These calculated values have been blurred a little, so none is exact

Crystal & Symmetry & Case & Method & Remark & Result \\
\hline
baddeleyite-type hafnium oxide & - & Vac(O)-Vac(O) & approximate HSE06 & at or just beyond a band edge in HSE06 & (−3/−4) level relative to the valence band maximum 5.65 eV \\
HZO & #7 & C(O)-Si(Hf), compositionally ordered alloy & approximate HSE06 & the host may rearrange around C_O–Si_Hf(+6); C_O–Si_Hf(+6) may not be converged & (+6/+4) level relative to the valence band maximum 2.59 eV \\